Estimates, from a fitted model

Columns: ML-estimated bandgap [eV]; ML-estimated total thermal conductivity [W/(m K)]; ML-estimated Debye temperature θ_D [kelvin]
CsCuSnSe₃, 1.16 0.54 160
ScNb(ZnO3)2, 3.87 3.1 507
MgS₂, 3.41 4.6 452
Tl₂PtCl₄, 1.86 0.65 119
InAg₀.₇Tl₁.₀₅Sb₅.₇₅Se₁₁, 0.98 0.50 173
Cu₃GeI₁₀, 1.34 0.75 128
Ta2SnS6, 1.01 2.3 232
CaSb₂Hg₂, 0.17 1.1 158